{"formula": "monoclinic ZnVO(SeO3)2", "sg": "P21/c", "xc": "ML-r2SCAN+U", "distance to the next valence band of its spin [eV]": 0.004}
{"formula": "tetragonal Nb2TiPd4Sb4", "sg": "I-42m", "xc": "ML-r²SCAN", "density [g/cm³]": 8.03}
{"formula": "Ba3Ca3Mg10Te16", "sg": "R-3m", "xc": "ML-r2SCAN+rVV10", "elastic constant (C33) [GPa]": 67}
{"formula": "monoclinic MgWO4", "sg": "C2/m", "xc": "ML-r²SCAN", "hole density of states mass [m_e]": 9.3}
{"formula": "triclinic Ni3CrO4(SeO4)2", "sg": "P-1", "xc": "ML-r2SCAN+rVV10", "magnetisation [T]": 0.002}
{"formula": "orthorhombic CuAsS", "sg": "Pnma", "xc": "ML-r²SCAN", "zero point energy [meV/atom]": 35.5}
{"formula": "monoclinic Si2AgMg8", "sg": "C2/m", "xc": "ML-r²SCAN", "density [g/cm³]": 2.71}
{"formula": "calcium molybdate (112) (scheelite type)/calcium(001) interface", "xc": "ML-r2SCAN+rVV10", "spacing [Å]": 0.88}
{"formula": "hexagonal GaAs", "sg": "P63mc", "case": "Si-for-As substitution, at the chemical potential limit most favorable to the defect", "xc": "ML-r2SCAN with HSE06 band edges", "remark": "further charges may be stable", "formation energy with Fermi level at valence band top (charge -1) [eV]": 0.90}
{"formula": "NiSrO2", "sg": "Pmna", "xc": "ML-r2SCAN+U", "Young's modulus [GPa]": 128}
{"formula": "CuZrO3", "sg": "R-3", "case": "(0001) surface", "xc": "ML-r2SCAN+U", "filled surface states above valence top [eV]": 0.138}
{"formula": "NbRu4Al5", "sg": "P4/mmm", "xc": "ML-r²SCAN", "largest spin moment within a sphere [μB]": 0.43}